# Predictions of a model fitted to DFT for real and hypothetical materials (not simulated directly)

[ML-r²SCAN, quasi-harmonic to first order] V5S8 (C2/m): r2SCAN-calculated average linear thermal expansivity at T = 300 K = 12 ppm/°C